Surrogate-model predictions

[ML-estimated r2SCAN+rVV10] cubic YPt3(110)/fcc Ag(110): work of interfacial separation = 3.57 J/m²
[ML-estimated r2SCAN+rVV10] rhombohedral Ga3PO7(11-20)/cubic CaO(100): work of interfacial separation = 1.6 J/m²
[ML-estimated r2SCAN+rVV10] tetragonal WSi2(110)/L21 Co2MnAl(111): work of interfacial separation = 4.36 J/m²
[ML-estimated r2SCAN+rVV10] F-43m ZrCoBi(110) on R-3m RbNdSe2(10-14): work of interfacial separation = 0.95 J/m²